monoclinic Nd5V2O12 (C2) by ML-r2SCAN+U (remark: 4f moments left out) -> magnetic transition temperature (MFA) 14.9 K